Estimated by a model fitted to DFT

crystal & symmetry & case & theory & remark & result \\
\hline
HfZrO4 & Pc & La_Hf-V_Zr complex, an ordered alloy & ML-HSE06 & shallow levels aren't counted & energy of the 0/-1 transition below the conduction band bottom 4.51 eV \\
bixbyite In2O3 & - & As replacing an O atom paired with a Ti_In substitution & ML-HSE06 & - & binding energy (positive if they attract) (between neutral defects) 1.47 eV \\
CaF2 & Fm-3m & vacancy-mediated N diffusion, fluorite-type, on F's site, paired with a vacancy of F, charge -1 & surrogate HSE06 & - & long-range migration barrier 1.4 eV \\
CdTe & - & Ge(i) carrying total charge +4, zinc-blende & ML-estimated r2SCAN & - & hopping barrier for long-range diffusion 1.26 eV \\
SiC & - & interstitial As atoms with charge -1, 3C & surrogate r2SCAN & - & activation energy for migration 1.74 eV \\
bulk 2H-WS2 & - & interstitial Ge atom [+2] & surrogate r2SCAN & - & migration barrier 1.34 eV \\
BN & - & K_int in charge state +1, hexagonal & surrogate HSE06 & - & migration barrier 0.35 eV \\
ZrSiO4 & I41/amd & single Hf atom replacing Zr next to Ge at a site normally held by Zr & surrogate HSE06 & - & binding energy associated with Ge_Zr(0) + Hf_Zr(0) → Ge_Zr–Hf_Zr(0) 0.01 eV \\
WSe2 & P63/mmc & vanadium migration by the interstitial mechanism, bulk 2H, charge +1 & estimated DFT-HSE06 & - & migration barrier 1.16 eV \\
baddeleyite-type HfO2 & - & complex of interstitial Be and one Li atom in an interstitial position at nearest-neighbour separation & ML-estimated HSE06 & shallow levels aren't counted & +3/+1 transition level relative to the CBM (downward) 1.62 eV \\
HfSiO4 & I41/amd & Cl_O-Cl_i pair & estimated HSE06 & - & binding energy of the pair in charge state -2 0.78 eV \\
zinc-blende SiGe & - & Mg replacing a Si atom next to a H atom at an interstitial site, an ordered alloy & ML-HSE06 & - & equilibrium binding energy at the valence band's top 0.89 eV \\